Machine-learning estimates, not calculations

crystal; theory; remark; work of separation (WoS) [J m⁻²]
P2₁/c SrBiO₃(011) covered by P6₃/mmc Ti₂GaC(0001); ML-predicted r²SCAN+rVV10; this method failed a lab check: work of separation; 4.67
Im-3m Na(100) on Pa-3 PtP2(100); ML-predicted r²SCAN+rVV10; this method failed a lab check: work of separation; 1.55
I4₁/amd BaCu₂O₂(100) covered by I4/mmm NbPd₃(112); ML-predicted r²SCAN+rVV10; this method failed a lab check: work of separation; 2.29
I4/mcm Co₂B(211) covered by I4₁/amd MoB(001); ML-predicted r²SCAN+rVV10; -; 4.95
Pbca PdSe₂(001) covered by I4̄2d MgGeAs₂(100); ML-predicted r²SCAN+rVV10; -; 0.45
I4₁/amd Sn(110) covered by Cmcm FeAl₆(001); ML-predicted r²SCAN+rVV10; -; 1.7
P4₂/mnm FeF₂(101) covered by Pnnm InS(010); ML-predicted r²SCAN+rVV10; -; 1
C2/c CaGa₄O₇(100) covered by Im3̄m Ta(110); ML-predicted r²SCAN+rVV10; this method failed a lab check: work of separation; 2.95
F4̄3m GaSb(111)B covered by Fm3̄m Ag(111); ML-predicted r²SCAN+rVV10; this method failed a lab check: work of separation; 1.23
I41md NbAs(101) on Fm-3m Pb(111); ML-predicted r²SCAN+rVV10; -; 1.64
Fd3̄m Si(100) covered by Pm3̄m LaMg(110); ML-predicted r²SCAN+rVV10; this method failed a lab check: work of separation; 3
P6₃/mmc Mg(101̄0) covered by P6₃/mmc Ti₂GaN(0001); ML-predicted r²SCAN+rVV10; -; 2.99